Machine-learning estimates, not calculations

I4/mmm MoSi2(110) on Pnma BaCl2(001)
functional: estimated r2SCAN+rVV10
remark: this method failed a lab check: work of separation
ideal work of separation: 0.9 J/m^2

PtIn<sub>2</sub>(111) (Fm-3m) on ZrTe<sub>3</sub>(10-1) (P2<sub>1</sub>/m)
functional: estimated r2SCAN+rVV10
ideal work of separation: 0.9 J/m^2

BaSi<sub>2</sub>O<sub>5</sub>(100) (Pnma) on WSe<sub>2</sub>(0001) (P6<sub>3</sub>/mmc)
functional: estimated r2SCAN+rVV10
ideal work of separation: 0.3 J/m^2

CoAl(110) on Na2O(110) (antifluorite structure)
functional: estimated r2SCAN+rVV10
remark: this method failed a lab check: a work of adhesion's change between two substrates
ideal work of separation: 1.3 J/m^2